formula, symmetry, functional, remark, result
NaOsCl6, R-3, ML-r²SCAN, -, hole eff. mass 4.2 m_0
Ni4Sb4Pd2Rh, #10, ML-optB88-vdW, -, E_f -0.30 eV per atom
GeBiSe2F, #129, ML-HSE, -, estimated energy band gap 0.68 eV
stack of two IrCoS4 monolayers, -, ML-r2SCAN+rVV10, this method failed a lab check, work of separation 0.676 J/m2